Properties predicted by machine learning for possibly hypothetical materials (not simulated directly)

Task: estimate the ML-DFT-r2SCAN result for orthorhombic zirconium tungstate phosphate.
Answer: effective mass of electrons 3.6 mₑ

Task: estimate the ML-r2SCAN+U result for ZnSn(BO3)2 in R-3.
Answer: effective mass of electrons 0.49 mₑ

Q: What does ML-HSE06 with spin-orbit coupling where it matters, over all directions give for the strontium zirconium selenide Sr3ZrSe5 in No. 63?
A: The effective mass of electrons is 0.59 mₑ.

Task: estimate the ML-r2SCAN+U result for the calcium titanium oxide CaTi5O11 in No. 14.
Answer: effective mass of electrons 5.4 mₑ